{"formula": "WMo6Co9Ta3", "sg": "R-3m, no. 166", "xc": "ML-r2SCAN", "unscreened plasma energy of free electrons [eV]": 2.70}
{"formula": "Cr5Se2S6I", "sg": "Cmme, no. 67", "xc": "ML-r2SCAN", "spin polarisation at Fermi level [%]": 95}
{"formula": "Ac2O2S", "sg": "P63/mmc, no. 194", "case": "Ac_i defect, at the chemical potential limit most favorable to the defect", "xc": "ML-r2SCAN with HSE06 band edges", "remark": "further charges may be stable", "formation energy with Fermi level at valence band top (charge +1) [eV]": 2.15}
{"formula": "Rh3Ag8Ca3", "sg": "Immm, no. 71", "xc": "ML-r2SCAN", "least unscreened plasma energy over polarisations [eV]": 3.14}